A fitted model's guesses for real and hypothetical materials (not first-principles results):

compound & space group & case & theory & ionization potential (IP) [eV] \\
\hline
Sr₇Ta₂O₁₂(101̄) & No. 13 & from the bulk band edges & ML-HSE06 & 4.8 \\
Ti₂SnH₁₂O₁₂(110) & No. 43 & from the bulk band edges & ML-HSE06 & 8.3 \\
BaCa2V2S8 & R-3m & (10-11) surface, from the bulk band edges & ML-HSE06 & 5.6 \\
Ga₂NiO₄(011) & No. 12 & from the bulk band edges & ML-HSE06 & 7.6 \\